Crystal	Method	Remark	Mean coordination of the cations
non-crystalline TiWOxNy (Ti:W = 56:44, O:N = 67:33)	ML-r2SCAN+rVV10	a learned potential made the glass	5.20